Machine-learning estimates, not calculations

| compound | system | theory | remark | result |
|---|---|---|---|---|
| zircon, ZrSiO4 | complex of a C atom occupying a Zr site and a La_Zr substitution | surrogate HSE06 | shallow levels aren't counted | energy of the -3/-4 transition below the conduction band bottom 0.19 eV |
| zinc-blende ZnTe | nearest-neighbor pair of interstitial Te and Si on the Zn site | surrogate HSE06 | shallow levels aren't counted | transition level above valence band (+2/0) 1.04 eV |